At the ML-DFT (r2SCAN) level, (Sr,Ta)O$_{x}$-inserted amorphous SiO$_{2}$/HfO$_{2}$ (inserted cations: 75% Sr, 25% Ta) (remark: a learned potential made the glass; this method failed a lab check; the HfO2 is largely crystalline) shows a threshold shift of -0.93 V.
At the ML-r2SCAN+rVV10 level, Ge$_{2}$SiSe$_{6}$ [C2/c] (remark: without LO-TO splitting) shows a highest zone-center phonon frequency of 447 cm⁻¹.
According to ML-DFT (r2SCAN), C$_{6}$H$_{8}$O$_{4}$ [P-1] has a mean electron effective mass of 4 electron masses.
According to an ML model of a learned potential, glassy Ge$_{23}$As$_{21}$S$_{56}$ (at.%) has a density of 3.0 g/cm³.